Estimates, from a fitted model

# ML-estimated band gap [eV]; ML-estimated atomic volume [Å³/atom]
Rb2Zn2.9Ni0.1S4 = 3.05 24
Li1 O6 Pt1 Sm2 = 2.39 11.9
Cs2AgDy0.62Sb0.38Br6 = 2.53 35
Al1.02In1.96Ga1.02P3.84Sn0.16 = 2.06 23
Cu1 Fe1 O10 Te4 = 2.20 14.3
Sc2ZnWO7 = 3.71 11.5
Hg1 K1 O4 P1 = 3.83 14.7
NaCd0.36Sn1.64O4 = 3.52 12.4
ZnSiGaN3 = 4.03 10.8
Al3 Co1 K2 Se6 = 1.97 27
Al2 Bi2 Cs2 O7 = 3.83 19.2
orthorhombic Co1 O4 P1 Rb1 (Pnma, #62) = 4.00 15.1
HfTeS = 0.69 26
CsAlS3 = 3.17 29
Ba3P0.02N1.98 = 0.83 28
monoclinic Rb2.4Cs1.6Ge3B6O17 (Cc, #9) = 5.34 14.1